InAs0.3125P0.6875/In0.375Ga0.625As on AlAs0.8125P0.1875(110)
functional: ML-HSE06 with spin–orbit coupling
remark: this method failed a lab check
hole barrier from the first layer into the second: -0.18 eV

Ga0.5In0.5As/Zn0.375Cd0.1875Mg0.4375S0.375Se0.625 heterojunction, pseudomorphic on In0.0625Al0.9375As(001)
functional: ML-HSE06 with spin–orbit coupling
remark: this method failed a lab check
hole barrier from the first layer into the second: 1.55 eV

In0.6875Ga0.3125As0.875Sb0.125/Al0.3125Ga0.6875Sb on GaSb(001)
functional: ML-HSE06 with spin–orbit coupling
remark: this method failed a lab check
hole barrier from the first layer into the second: -0.25 eV

Al0.3125In0.6875As/AlSb0.375As0.625 heterojunction, pseudomorphic on InAs(001)
functional: ML-HSE06 with spin–orbit coupling
remark: this method failed a lab check
hole barrier from the first layer into the second: -0.10 eV

Al0.25In0.75As/GaSb heterojunction, pseudomorphic on InAs(001)
functional: ML-HSE06 with spin–orbit coupling
remark: this method failed a lab check
hole barrier from the first layer into the second: -0.67 eV

AlSb/Ga0.5625Al0.4375Sb heterojunction, pseudomorphic on In0.0625Ga0.9375Sb(001)
functional: ML-HSE06 with spin–orbit coupling
remark: this method failed a lab check
hole barrier from the first layer into the second: -0.26 eV

GaP/Al0.1875In0.8125As heterojunction, pseudomorphic on InAs0.1875P0.8125(001)
functional: ML-HSE06 with spin–orbit coupling
remark: this method failed a lab check
hole barrier from the first layer into the second: 0.03 eV

InP/Ge on GaAs(001)
functional: ML-HSE06 with spin–orbit coupling
remark: this method failed a lab check
hole barrier from the first layer into the second: -0.81 eV

MgSe0.6875Te0.3125/Zn0.5625Mg0.4375Te on GaSb(001)
functional: ML-HSE06 with spin–orbit coupling
remark: this method failed a lab check
hole barrier from the first layer into the second: -0.85 eV

Ga0.3125Al0.6875N/Ga0.8125In0.1875N heterojunction, pseudomorphic on AlN(0001)
functional: ML-HSE06 with spin–orbit coupling
remark: this method failed a lab check
hole barrier from the first layer into the second: -0.92 eV

CdSe/In0.625Al0.125Ga0.25As0.6875Sb0.3125 heterojunction, pseudomorphic on AlAs0.875Sb0.125(001)
functional: ML-HSE06 with spin–orbit coupling
remark: this method failed a lab check
hole barrier from the first layer into the second: -1.17 eV

In0.75Ga0.25Sb/AlSb on InAs(001)
functional: ML-HSE06 with spin–orbit coupling
remark: this method failed a lab check
hole barrier from the first layer into the second: 0.67 eV

In0.375Ga0.625As0.6875Sb0.3125/InP on InAs(001)
functional: ML-HSE06 with spin–orbit coupling
remark: this method failed a lab check
hole barrier from the first layer into the second: 0.60 eV

GaN/Al0.9375In0.0625N heterojunction, pseudomorphic on GaN(10−10)
functional: ML-HSE06 with spin–orbit coupling
remark: this method failed a lab check
hole barrier from the first layer into the second: 0.55 eV

In0.3125Al0.1875Ga0.5Sb/MgSe0.6875S0.3125 heterojunction, pseudomorphic on InP(001)
functional: ML-HSE06 with spin–orbit coupling
remark: this method failed a lab check
hole barrier from the first layer into the second: 2.54 eV

GaSb0.3125As0.6875/Ga0.4375Al0.5625As heterojunction, pseudomorphic on In0.35Ga0.65As(110)
functional: ML-HSE06 with spin–orbit coupling
remark: this method failed a lab check
hole barrier from the first layer into the second: 0.55 eV

Al0.5625Ga0.4375As0.4375Sb0.5625/InP heterojunction, pseudomorphic on GaAs(110)
functional: ML-HSE06 with spin–orbit coupling
remark: this method failed a lab check
hole barrier from the first layer into the second: 0.74 eV

In0.0625Al0.4375Ga0.5N/GaN heterojunction, pseudomorphic on GaN(10−10)
functional: ML-HSE06 with spin–orbit coupling
remark: this method failed a lab check
hole barrier from the first layer into the second: -0.23 eV

AlSb0.25As0.75/InP0.625As0.375 heterojunction, pseudomorphic on In0.3125Ga0.6875As(110)
functional: ML-HSE06 with spin–orbit coupling
remark: this method failed a lab check
hole barrier from the first layer into the second: -0.10 eV

Al0.3125Ga0.6875As0.4375P0.5625/In0.125Al0.8125Ga0.0625As0.8125P0.1875 heterojunction, pseudomorphic on Al0.8125Ga0.1875P(001)
functional: ML-HSE06 with spin–orbit coupling
remark: this method failed a lab check
hole barrier from the first layer into the second: -0.02 eV

Hg0.0625Cd0.1875Mg0.75Se/Sn0.125Ge0.875 heterojunction, pseudomorphic on InP(110)
functional: ML-HSE06 with spin–orbit coupling
remark: this method failed a lab check
hole barrier from the first layer into the second: -2.00 eV

InSb/InP heterojunction, pseudomorphic on Cd0.625Mg0.375Te(110)
functional: ML-HSE06 with spin–orbit coupling
remark: this method failed a lab check
hole barrier from the first layer into the second: 0.70 eV

Ge0.3125Si0.6875/Ge0.03125Si0.96875 heterojunction, pseudomorphic on Si0.84375Ge0.15625(001)
functional: ML-HSE06 with spin–orbit coupling
remark: this method failed a lab check
hole barrier from the first layer into the second: 0.24 eV

InAs0.0625P0.9375/In0.5Ga0.5As on In0.375Ga0.625As(001)
functional: ML-HSE06 with spin–orbit coupling
remark: this method failed a lab check
hole barrier from the first layer into the second: -0.38 eV